Formula	Symmetry	Method	εs
LiYF4	P-42c	ML-r²SCAN	7.7